Estimates, from a fitted model

Parameter used for Rb2GaB5O10 — ML-estimated highest Raman-active frequency: 1584 wavenumbers